{"formula": "rhombohedral Sr7Ir12P12", "sg": "R-3m, #166", "xc": "ML-r2SCAN", "volume [Å³ per atom]": 18}
{"formula": "tetragonal Ba2Mg4N3Br3", "sg": "I-4, #82", "xc": "ML-r2SCAN+rVV10", "predicted least direct gap with spin-orbit coupling [eV]": 2.7}
{"formula": "SrAl2Tl3HgBr11", "sg": "R-3", "xc": "ML-r2SCAN+SOC", "conduction spin splitting coefficient α [eV Å]": 0.000}
{"formula": "triclinic DyMgIr", "sg": "P1, #1", "xc": "ML-r2SCAN", "resistivity times mean free path along worst axis [×10⁻¹⁶ Ω m²]": 31}
{"formula": "tetragonal Sc2CrO6", "sg": "I-42m, #121", "xc": "ML-r2SCAN", "Poisson ratio": 0.40}
{"formula": "YScSbSe", "sg": "R3m", "xc": "ML-r2SCAN+rVV10", "interband ε2 (0.5 eV)": 11}
{"formula": "orthorhombic Ca2CuC", "sg": "Cmcm, #63", "xc": "ML-r2SCAN", "elastic constant (C12) [GPa]": 23}
{"formula": "trigonal CaMgMnF6", "sg": "P-31c, #163", "xc": "ML-r2SCAN+U", "distance to the next conduction band of its spin [eV]": 1.1}
{"formula": "trigonal ZnPdTeO6", "sg": "P321, #150", "xc": "ML-r2SCAN", "cohesive energy [eV/atom]": 3.8}
{"formula": "orthorhombic TiVB2", "sg": "Pmma, #51", "xc": "ML-r2SCAN", "volume [Å³ per atom]": 9.7}
{"formula": "PtGe3B2", "sg": "P3", "xc": "ML-r2SCAN", "elastic constant (C13) [GPa]": 67}
{"formula": "monoclinic NaInGeSe4", "sg": "P21, #4", "xc": "ML-r2SCAN+rVV10", "volume [Å³ per atom]": 28}